The (110) surface of Ag5NbO5 (C2/m) (from the bulk band edges) was studied in ML-HSE, where its ionization potential equals 6.01 eV.